formula	space group	functional	remark	result
amorphous SiO2/HfO2 with an oxide layer of 50% Li and 50% P	-	ML-r2SCAN	a learned potential made the glass; this method failed a lab check; the HfO2 is largely crystalline	threshold shift -0.74 V
K4SnCl6	Cmcm	ML-r2SCAN	-	estimated band gap 3.7 eV
GaN(000-1)–YCu5 interface	-	ML-r2SCAN	-	interface energy 0.9 J/m²
solid solution of magnesium in molybdenum at a temperature of 500 K	-	ML-r2SCAN	-	free energy of segregation to grain boundaries -0.5 eV
monolayer SnS2 on Ag(100)	-	ML-r²SCAN+rVV10	-	unrelaxed work of separation 0.9 J/m²
ZnBeSe2	Pm, monoclinic	ML-HSE06	-	electronic permittivity 5.7
Pnma PbBr2(101) on P63mc ZnO(10-10)	-	ML-r²SCAN+rVV10 with HSE06 band edges	-	valence offset (film less substrate) -0.1 eV
Ta2N	P42/mnm, tetragonal	ML-r²SCAN+rVV10	-	energy of formation -1.0 eV/atom
orthorhombic Si2CN4(100)/orthorhombic YCrO3(001) heterojunction, coincidence cell 2	-	ML-r²SCAN+rVV10 with HSE06 band edges	-	valence offset (film less substrate) 0.0 eV
Si-Ta-O-N glass (cation ratio Si:Ta = 87:13, N/(N+O) = 0.14)	-	ML-HSE06	a learned potential made the glass	estimated gap with tail states 3.9 eV
amorphous Sn11As7Te82	-	ML-HSE06	a learned potential made the glass	estimated gap without tail states 1.1 eV
ScIr6Al5	R-3m, rhombohedral	ML-r2SCAN	-	bulk modulus 237 GPa